Surrogate-model predictions for possibly hypothetical materials.

Formula  Symmetry  System  Theory  Remark  Result
CaSnO3/K0.5Ag0.5Ta0.25Nb0.75O3 on LaIn0.5Lu0.5O3(001)  -  -  an ML model of a dielectric-dependent hybrid + SOC  this method failed a lab check  band offset CBM(K0.5Ag0.5Ta0.25Nb0.75O3) − CBM(CaSnO3) -0.61 eV
Ca15ZnS16  P4/mmm  neutral Zn-site vacancy (V_Zn), Zn-rich  ML-r2SCAN  -  defect formation energy 3.16 eV
Ba0.5Pb0.5Hf0.5Sn0.5O3/CaZrxTi1−xO3 (x = 0.75) heterojunction, pseudomorphic on PbSnO3(001)  -  -  an ML model of a dielectric-dependent hybrid + SOC  this method failed a lab check  band offset CBM(CaZr0.75Ti0.25O3) − CBM(Ba0.5Pb0.5Hf0.5Sn0.5O3) -0.20 eV
Li2ZnSiC2  I-42d  -  ML-r2SCAN  -  predicted bandgap 1.54 eV
Fddd TiGe2(010) on Pnma SrHfO3(010)  -  -  ML-r²SCAN+rVV10 with HSE06 band edges  this method failed a lab check  n-SBH 2.30 eV
Ca2Zr13C8N  I41md  -  ML-r2SCAN  without LO-TO splitting  highest Γ-point phonon frequency 617 cm^-1
Ru2GeAs  Pmc21  -  ML-r2SCAN  -  plasma energy 2.58 eV
CaZn4P2N6  I-42d  -  ML-r²SCAN+rVV10  -  formation energy from the elements -0.65 eV atom⁻¹
Cs3P6N11  P4132  (310) surface  ML-r²SCAN+rVV10  -  surface energy per unit area 1.40 J m-2
Ca2HfO4  P21/c  -  ML-r2SCAN  -  valence-band hole effective mass 4.2 mₑ
Rh2Sn on InGaAs2(001)  -  -  ML-r²SCAN with HSE06 band edges  this method failed a lab check  n-SBH 0.03 eV
monolayer GaS on Ir(111)  -  -  ML-r²SCAN+rVV10 with HSE06 band edges  this method failed a lab check  n-SBH 0.92 eV